titanium telluride Ti$_{2}$Te$_{9}$ (Ima2, No. 46)
functional: ML-r²SCAN+rVV10
hole density of states mass: 2.27 m_e

K$_{3}$TlTiO$_{2}$F$_{4}$ (I4mm, No. 107)
functional: ML-r²SCAN+rVV10 and r²SCAN
largest longitudinal e: 1.00 C/m²

scandium magnesium tantalum nitride ScMg$_{2}$TaN$_{4}$ (Pmn2$_{1}$, No. 31)
functional: ML-r2SCAN meta-GGA
mean longitudinal polar phonon: 85.5 meV

lanthanum indium arsenide La$_{4}$InAs$_{2}$ (Cmcm, No. 63)
functional: ML-r²SCAN+rVV10
states at the Fermi level: 0.621 per eV per atom

Ca$_{4}$N$_{2}$S (Cmcm, No. 63)
functional: ML-r2SCAN meta-GGA
Poisson ratio: 0.253

intermetallic Sc$_{3}$Rh$_{2}$Sn$_{7}$ (Cmmm, No. 65)
functional: ML-r2SCAN meta-GGA
interband ε2 (3 eV): 16.9

strontium tin zinc nitride Sr$_{2}$SnZnN (P2$_{1}$/m, No. 11)
functional: ML-r2SCAN meta-GGA
remark: probably metallic, and in good metals electrons carry most of the heat
minimum lattice thermal conductivity: 0.555 W/(m K)

scandium magnesium germanide Sc$_{6}$Mg$_{5}$Ge (Cmmm, No. 65)
functional: ML-r2SCAN meta-GGA
interband ε2 (2 eV): 17.8